Predictions of a model fitted to DFT for known or invented materials.

Crystal, Space group, System, Functional, Remark, Result
"a-SiO₂/a-HfO₂ (W oxide layer, 10.9×10¹⁴ cations cm⁻²)", -, -, ML-DFT-r2SCAN, a learned potential made the glass; this method failed a lab check; the HfO2 is largely crystalline, threshold voltage shift ΔV_th -0.22 V
Hf₂Zr₆V₃ZnB₈, #107, -, ML-DFT-r2SCAN, -, orientation-averaged linear expansion coefficient α(300 K) 6 ppm/K
Ba₈PdAu₂, #12, -, ML-r2SCAN+rVV10, -, Drude plasma energy ħΩ_p 1.7 eV
Mg3Te2S, Cc, "S vacancy, in the growth that favours it most", ML-r2SCAN+rVV10 with HSE06 band edges, further charges may be stable, energy of defect formation with the Fermi level at the gap centre 1.4 eV